Fe (110)–monolayer GaS interface | ML-r2SCAN+rVV10 | work of separation without relaxation 1.14 J/m^2
HfN (100)–monolayer WSSe (Se side down) interface | ML-r2SCAN+rVV10 | work of separation without relaxation 0.98 J/m^2
monolayer MoSSe (S side down) on Y(10-10) | ML-r2SCAN+rVV10 | work of separation without relaxation 3.02 J/m^2
Cu (100)–monolayer ZrS₂ interface | ML-r2SCAN+rVV10 | work of separation without relaxation 1.27 J/m^2
monolayer antimonene on Sn(100) | ML-r2SCAN+rVV10 | work of separation without relaxation 0.44 J/m^2
Os (10-10)–monolayer GaS interface | ML-r2SCAN+rVV10 | work of separation without relaxation 1.32 J/m^2
AuAl₂ (111)–monolayer antimonene interface | ML-r2SCAN+rVV10 | work of separation without relaxation 0.87 J/m^2
monolayer WS2 on Ti3C2Cl2 | ML-r2SCAN+rVV10 | work of separation without relaxation 0.29 J/m^2
Ru (10-11)–monolayer phosphorene interface | ML-r2SCAN+rVV10 | work of separation without relaxation 4.95 J/m^2
TiSe₂–monolayer BiOCl interface | ML-r2SCAN+rVV10 | work of separation without relaxation 0.22 J/m^2
VS₂–monolayer TiS₃ interface | ML-r2SCAN+rVV10 | work of separation without relaxation 0.31 J/m^2
Pt (110)–monolayer BiOBr interface | ML-r2SCAN+rVV10 | work of separation without relaxation 0.72 J/m^2
VN (100)–monolayer BiOCl interface | ML-r2SCAN+rVV10 | work of separation without relaxation 0.42 J/m^2
Pb (100)–monolayer PtTe₂ interface | ML-r2SCAN+rVV10 | work of separation without relaxation 0.49 J/m^2
Pt (111)–monolayer HfSe₂ interface | ML-r2SCAN+rVV10 | work of separation without relaxation 1.07 J/m^2
Ti₂CCl₂–monolayer α-In₂Se₃ (tetrahedral In down) interface | ML-r2SCAN+rVV10 | work of separation without relaxation 0.22 J/m^2